# Approximate values from a learned model for possibly hypothetical materials (not first-principles results)

Tl3O3C (space group R-3m, rhombohedral), temperature: 300
functional: ML-DFT-r2SCAN
isotopically pure average lattice thermal conductivity at 300 K (r2SCAN, BTE): 0.71 W/(m·K)